LiLuTe2 (P-3m1, #164), interchange of one Lu atom and one Li atom, charge: 0 by ML-r2SCAN+rVV10 -> ΔE for site exchange of a nearby atom pair 1.0 eV
Sr6HfO8 (Fm-3m, #225), interchange of one Hf atom and one Sr atom, charge: 0 by ML-r²SCAN -> ΔE for site exchange of a nearby atom pair 2.5 eV
CaLa3In2 (Pmma, #51), interchange of one In atom and one Ca atom, charge: 0 by ML-r²SCAN -> ΔE for site exchange of a nearby atom pair 1.0 eV
Mn5Si2C (I4/mcm, #140), interchange of one C atom and one Si atom, charge: 0 by ML-r²SCAN -> ΔE for site exchange of a nearby atom pair 2.5 eV
ScRu5Ga4 (Aem2), Ru and Sc on each other's sites, charge: 0 by ML-r²SCAN -> ΔE for site exchange of a nearby atom pair 0.4 eV
TlMnAs3S6 (P31c, #159), interchange of one Mn atom and one As atom, charge: 0 by ML-r²SCAN -> ΔE for site exchange of a nearby atom pair 1.3 eV
InAl7N8 (Cm, #8), interchange of one Al atom and one In atom, charge: 0 by ML-r²SCAN -> ΔE for site exchange of a nearby atom pair -0.6 eV
BiNiO3 (R-3, #148), interchange of one Bi atom and one Ni atom, charge: 0 by ML-r2SCAN+U -> ΔE for site exchange of a nearby atom pair 1.6 eV